These calculated values have been blurred a little, so none is exact

Formula	Symmetry	Case	Functional	Thermodynamic charge transition level (-1/-2) from the valence band [eV]
wurtzite AlN	P63mc	nearest-neighbor pair of zirconium in place of one aluminum atom and a titanium atom occupying an aluminum site	approximate HSE06	4.95